Estimates, from a fitted model

For each compound: ML-estimated modulus of compression [gigapascals]; ML-estimated rigidity modulus [GPa]; ML-estimated room-temperature thermal conductivity [W/(m K)]; ML-estimated Debye temperature θ_D [kelvins]; ML-estimated energy of formation [eV/at.]
K1.39Na0.61MgC2O6 (R-3m) = 56 31 2.2 463 -2.15
AlCsBr₄O₁₂ = 21.0 14 1.3 233 -0.58
Pt₂In₇La = 79 31 28 199 -0.57
Ti₃As = 129 66 5.1 330 -0.71
Zn₂YCl₇ = 18.5 9 1.0 193 -1.90
Er0.92Tb0.08Si1.67 = 96 57 14 378 -0.68
MgCH₇PO₅N = 28.9 16 1.2 436 -1.38
FeLaSe₃ = 64 26 1.1 226 -1.35